# Values estimated by a neural network for possibly hypothetical materials

amorphous Ag–Ge–Sb–Se (25 at.% Ag, 26 at.% Ge, 23 at.% Sb and 26 at.% Se) by ML-r2SCAN+rVV10 (remark: a learned potential made the glass) => formation energy per atom 0.02 eV per atom
Fe–Nb–Ta–Si glass (53 at.% Fe, 17 at.% Nb, 13 at.% Ta and 17 at.% Si) by ML-r2SCAN meta-GGA (remark: a learned potential made the glass) => formation energy per atom -0.05 eV per atom
amorphous indium zinc tin oxide (In0.63Zn0.24Sn0.13O1.445) by ML-r2SCAN+rVV10 (remark: a learned potential made the glass) => formation energy per atom -1.73 eV per atom
Zr–Al–B glass (78 at.% Zr, 15 at.% Al and 7 at.% B) by ML-r2SCAN meta-GGA (remark: a learned potential made the glass) => formation energy per atom -0.10 eV per atom
amorphous Si0.7Ca0.24B0.06Ox by ML-r2SCAN+rVV10 (remark: a learned potential made the glass) => formation energy per atom -3.04 eV per atom
amorphous B0.41Si0.34Al0.2Nb0.05Ox by ML-r2SCAN+rVV10 (remark: a learned potential made the glass) => formation energy per atom -2.81 eV per atom
Sn–Nb–Ni glass (53 at.% Sn, 24 at.% Nb and 23 at.% Ni) by ML-r2SCAN meta-GGA (remark: a learned potential made the glass) => formation energy per atom 0.09 eV per atom
amorphous indium tungsten oxide (In0.76W0.24O1.86) by ML-r2SCAN+rVV10 (remark: a learned potential made the glass) => formation energy per atom -1.94 eV per atom
amorphous Zr56Ta34Ti10 oxide by ML-r2SCAN+rVV10 (remark: a learned potential made the glass) => formation energy per atom -3.40 eV per atom
amorphous Si0.66W0.34Ox by ML-r2SCAN+rVV10 (remark: a learned potential made the glass) => formation energy per atom -2.62 eV per atom
amorphous Ni27Zr27Si23B23 oxynitride with 8% N by ML-r2SCAN+rVV10 (remark: a learned potential made the glass) => formation energy per atom -2.67 eV per atom
Fe–Zr–B glass (82 at.% Fe, 5 at.% Zr and 13 at.% B) by ML-r2SCAN meta-GGA (remark: a learned potential made the glass) => formation energy per atom 0.06 eV per atom